Approximate values from a learned model for real and hypothetical materials (not first-principles results):

With ML-r²SCAN+rVV10 with HSE06 band edges, we obtain for tetragonal MoO2 (100) on top of K2HgO2 (001), coincidence cell 2 (remark: this method failed a lab check) a Schottky barrier height for electrons of 2.7 eV. Calculations on LuIr2 (110) on top of AlGa3N4 (010) [wurtzite (11-20)] with ML-r²SCAN+rVV10 with HSE06 band edges (remark: this method failed a lab check) yield a Schottky barrier height for electrons of 1.5 eV. Calculations on FePt (001) on top of ZnSe (111)A, coincidence cell 3 with ML-r²SCAN+rVV10 with HSE06 band edges (remark: this method failed a lab check) yield a Schottky barrier height for electrons of 1.1 eV. With ML-r²SCAN+rVV10 with HSE06 band edges, we obtain for Fm-3m ThP(100) on Fm-3m Li2S(111) (remark: this method failed a lab check) a Schottky barrier height for electrons of 1.1 eV. With ML-r²SCAN+rVV10 with HSE06 band edges, we obtain for PtAl (100) on top of rhombohedral Ga2O3 (01-12) (remark: this method failed a lab check) a Schottky barrier height for electrons of 1.0 eV. Calculations on I41/amd Sn(100) on F-43m ZnSe(100) with ML-r²SCAN+rVV10 with HSE06 band edges (remark: this method failed a lab check) yield a Schottky barrier height for electrons of 1.1 eV. With ML-r²SCAN+rVV10 with HSE06 band edges, we obtain for Os (10-10) on top of BaGeO3 (001) (remark: this method failed a lab check) a Schottky barrier height for electrons of 0.9 eV. Calculations on Ca (100) on top of 6H SiC (10-10) with ML-r²SCAN+rVV10 with HSE06 band edges (remark: this method failed a lab check) yield a Schottky barrier height for electrons of 1.7 eV. With ML-r²SCAN+rVV10 with HSE06 band edges, we obtain for Pm-3m NdHg(100) on P63/mmc BN(0001) (remark: this method failed a lab check; 4f levels left out) a Schottky barrier height for electrons of 1.1 eV. With ML-r²SCAN+rVV10 with HSE06 band edges, we obtain for Ag (100) on top of AlGaAs2 (100) [zincblende (110)] (remark: this method failed a lab check) a Schottky barrier height for electrons of 1.0 eV. With ML-r²SCAN+rVV10 with HSE06 band edges, we obtain for NbPd3 (112) on top of CaZrO3 (100) (remark: this method failed a lab check) a Schottky barrier height for electrons of 1.5 eV. With ML-r²SCAN+rVV10 with HSE06 band edges, we obtain for GdSb (100) on top of SrBi2Ta2O9 (100) (remark: this method failed a lab check; 4f levels left out) a Schottky barrier height for electrons of 0.5 eV.